Estimates, from a fitted model

For each compound: ML-estimated bandgap [electron-volts]; ML-estimated high-frequency dielectric constant; ML-estimated volume modulus [GPa]
PrFe$_{0.8}$Ru$_{0.2}$AsO 0.27, 12.4, 98
La$_{5}$O$_{7}$Cl 5.23, 3.97, 99
BiBr$_{0.97}$Cl$_{0.03}$O 2.77, 6.3, 43.1
Cu$_{0.665}$Ga$_{0.635}$Ge$_{0.3456}$Sn$_{0.0144}$S$_{2}$ 2.25, 6.4, 62
BaZn$_{1.84}$Mg$_{0.16}$N$_{2}$ 1.68, 6.7, 92
K0.9Tl0.1Cu2AsS4 (I-42m) 2.06, 6.4, 48.9
GeSbBS$_{4}$ (P2$_{1}$) 2.29, 6.9, 21.2
EuMg$_{2}$As$_{2}$ (P$\bar{3}$m1) 1.17, 8.4, 48.9